Approximate values: calculated results with some random noise added.

In the case of the As-doped a-Ti0.33(Si,Ge)0.67/Si0.5Ge0.5 contact stack (sample 3, dopant substituted for Ge at site 5 of the amorphous film, local environment of 3 Ti and 2 Si), the electron Schottky barrier shift ΔφBn from approximate HSE06 + spin-orbit coupling is 0.00 eV.
With approximate r2SCAN, the interfacial segregation energy (Si bulk reference) for substitutional Sn on Ge or Si sites at the Ge/Si(110) interface (0.8×10¹⁴ cm⁻²) is -0.1 eV.
The approximate r2SCAN functional places the metastable (4+/3+) defect level above the top of the valence band for the vacancy-N pair (V_O–N_O) in hexagonal La2O3 (remark: a level of N_O–v_O may be missing) at about 1.0 eV.
The value we adopt for the approximate HSE06 energy change on moving from the main interface site to an interstitial site in the interior of Si0.5Ge0.5 of interstitial Li at the Si0.5Ge0.5/Si(001) interface (1.69×10¹⁴ cm⁻²) (remark: the alloy is an ordered stand-in) is about -0.05 eV.
The approximate r2SCAN result for the segregation energy from bulk GaN of Si substituting for Al or Ga at the Al0.25Ga0.75N/GaN(0001) interface (0.95×10¹⁴ cm⁻²) is 0.0 eV.
Checked the approximate HSE06 Eb (neutral pair from neutral constituents, energy cost of separating the pair) for the Si-C pair (Si_Al–C_As) in B3 AlAs and got about 2.12 eV.
Density functional theory with approximate PBE0 puts the Eb (Cl_O (q = +3) + Hf_Zr (q = 0) → (Cl_O–Hf_Zr) (q = +3), energy cost of separating the pair) for the Hf-Cl pair (Hf_Zr–Cl_O) in monoclinic ZrO2 (remark: Cl_O–Hf_Zr(+3) has rearranged away from the named sites; the host may rearrange around Cl_O–Hf_Zr(+3); the host may rearrange around Cl_O(+3)) at about -0.12 eV.
Going by approximate r2SCAN with HSE06 band edges, the p-type Schottky barrier for V2C on AlGaSb2(110) (remark: this method failed its lab check) should be -0.22 eV.
If approximate r2SCAN is used for interstitial Cl diffusion in bixbyite In2O3 (singly negative), the resulting energy barrier for three-dimensional migration is about 1.8 eV.
The approximate r2SCAN+rVV10 with HSE06 band edges prediction for the valence band offset of CdO with respect to ZrO2 of Fm-3m CdO(100) on P21/c ZrO2(11-1) is about 0.4 eV.
Applied to the Ge-Al pair (Ge_La–Al_La) in hexagonal La2O3, approximate HSE06 gives the metastable (−/2−) defect level above the top of the valence band as 4.72 eV.
